Surrogate-model predictions

With estimated HSE06, we obtain for a V_O vacancy next to a nitrogen atom at an interstitial site in HfO2 (Pca21) a binding energy (positive if they attract) (v_O(0) + N_i(-1) → v_O–N_i(-1)) of 1.14 eV. Calculations on the nearest-neighbour configuration of Ca on the C sublattice and N occupying one C site in 4H-SiC with estimated HSE06 yield a binding energy of the pair in charge state +3 of -0.16 eV.